{"compound": "tetragonal SrZnIn3", "space_group": "I-4m2, no. 119", "system": "In/Zn site exchange, charge: 0", "method": "ML-DFT-r2SCAN", "ΔE for site exchange of a nearby atom pair [eV]": 0.08}
{"compound": "rhombohedral Pt3S4", "space_group": "R-3m, no. 166", "system": "Pt/S site exchange, charge: 0", "method": "ML-r²SCAN+rVV10", "ΔE for site exchange of a nearby atom pair [eV]": 2.60}
{"compound": "orthorhombic Ta5B3", "space_group": "Cmcm, no. 63", "system": "Ta/B site exchange, charge: 0", "method": "ML-DFT-r2SCAN", "ΔE for site exchange of a nearby atom pair [eV]": 5.96}
{"compound": "monoclinic K4In3AlP4", "space_group": "Pm, no. 6", "system": "K/In site exchange, charge: 0", "method": "ML-DFT-r2SCAN", "ΔE for site exchange of a nearby atom pair [eV]": 1.60}